Compound  Symmetry  Case  Method  Result
amorphous Si0.52Sc0.48O1.76  -  -  an ML model of a learned potential  density (d) 2.92 g/cm3
Ga3In3Th2BaTe14  P-4m2, #115  temperature: 300  ML-r²SCAN+rVV10  Tr(κ_L)/3 of the isotopically pure material at room temperature (BTE, r2SCAN functional) 0.61 W/(m K)